Values estimated by a neural network for known or invented materials (not simulated directly).

| Formula | Symmetry | Method | Remark | Result |
|---|---|---|---|---|
| Al0.625In0.375P/Al0.6875Ga0.3125As0.875P0.125 heterojunction on a (001) GaAs substrate | - | ML-HSE06 + spin-orbit coupling | this method failed a lab check | CBM of Al0.6875Ga0.3125As0.875P0.125 relative to In0.375Al0.625P 0.20 eV |
| VMnCoSn intermetallic | F-43m | ML-r2SCAN | - | plasma frequency ωp 3.28 eV |
| strontium bismuth aluminum telluride (SrBiAlTe4) | Cm | ML-HSE06 | - | electronic dielectric constant 9.3 |
| Ni2B on Ge(111) | - | ML-r2SCAN | - | interfacial energy σ 0.89 J m⁻² |